According to ML-r2SCAN, LuScCu2O4 in P-3m1 has a static ε_r of 11.8. According to ML-HSE06, amorphous Sb24Ge19S57 (remark: a learned potential made the glass) has a predicted E_g excluding tail states of 2.34 eV. According to ML-r2SCAN, HoAu2Si2 in I4/mmm (remark: 4f levels left out) has a predicted E_g of 0.00 eV. At the ML-r2SCAN+U and HSE06 level, TiFe3Bi3SrO12 in P1 shows an ε_∞ of 5.65. According to ML-r2SCAN with HSE06's shift, amorphous Si0.85Hf0.1Ga0.05O0.79N0.79 (remark: a learned potential made the glass; this method failed a lab check) has a predicted Tauc-plot optical bandgap of 4.25 eV. At the ML-r2SCAN+rVV10 level, K2Zn2Al7P9 in Imm2 (remark: without LO-TO splitting) shows a maximum zone-center phonon frequency (no LO-TO splitting) of 476 cm⁻¹. At the ML-r2SCAN level, ZrSc3Na3Se8 in R-3m shows a predicted E_g of 1.38 eV. According to ML-r2SCAN with HSE06 band edges, a P-for-O substitution (PO) in Ca6K2Si4O15 in P2/c (remark: further charges may be stable) has a transition level ε(0/-1) measured from the VBM of 2.97 eV. At the ML-r2SCAN+rVV10 level, the (1 0 1) face of GdRbTe4 in P4/nbm (from the bulk band edges) shows an ionization potential (IP) of 3.98 eV. At the ML-r2SCAN level, the neutral Ag vacancy (VAg) in Ag2SeTeS2 in Imm2 (Ag-rich conditions) shows a ΔE_f of 0.45 eV. At the ML-r2SCAN with HSE06's shift level, amorphous Ge17Sb7Te76 (remark: a learned potential made the glass; this method failed a lab check) shows a predicted Tauc-plot optical bandgap of 0.57 eV. At the ML-r2SCAN+rVV10 level, Pmmn Cu3Al(100) grown on P-3m1 CaI2(0001), lattice match 2 (remark: this method failed a lab check) shows a work per unit area to separate the interface into two free surfaces of 0.25 J/m².